According to ML-r2SCAN with HSE06 band edges, the Si_Ag defect in SrAgP (P63/mmc) (growth conditions giving the lowest defect formation energy) (remark: further charges may be stable) has a defect formation enthalpy with the Fermi energy at midgap of 1.07 eV.

According to ML-r2SCAN, a neutral O vacancy in PdSe2O7 (P21/c) (O-rich) has a formation energy of 0.98 eV.

According to ML-r2SCAN, Cd solute in Ti at 700 K has a GB segregation free energy of -0.26 eV.

At the ML-r2SCAN with HSE06 band edges level, the Hf5Si3/Ga2AsSb(001) interface (remark: this method failed a lab check) shows a Schottky barrier to the conduction band of 0.13 eV.

According to ML-PBE0, ordered Ba0.75Ca0.25O (Pm-3m) has a static dielectric constant of 72.

At the ML-r2SCAN with HSE06's shift level, non-crystalline Ta18.6Si15.8O40.7N24.9 (remark: a learned potential made the glass; this method failed a lab check) shows a predicted band gap energy by the Tauc method of 3.52 eV.

According to ML-HSE06, Rb4Bi3Sb3O12 (P-43n) has a predicted band-gap energy of 2.72 eV.

At the ML-r2SCAN level, Ti2Co2Ni16Ru (P-31m) shows a Drude plasma frequency of 3.02 eV.

At the ML-r2SCAN+rVV10 with HSE06 band edges level, I41/amd Sn(110) on I4/mmm Ba4Sb2O(001) (remark: this method failed a lab check) shows a Schottky barrier to the conduction band of 0.51 eV.

According to ML-r2SCAN, a dilute Mo dopant in Pt has a solution energy E_sol (elemental solute reference) of -1.81 eV.

At the ML model of a dielectric-dependent hybrid + SOC level, the interface of Pb0.5Ca0.5HfO3 with K0.5Ag0.5Nb0.75Sb0.25O3, pseudomorphic on PbSn0.5Ti0.5O3(001) (remark: this method failed a lab check) shows a conduction band offset (second layer relative to the first layer) of -2.40 eV.

According to ML-r2SCAN+rVV10, Cu(BF4)F (C2/c) (remark: without LO-TO splitting) has a maximum zone-center phonon frequency (no LO-TO splitting) of 1123 cm-1.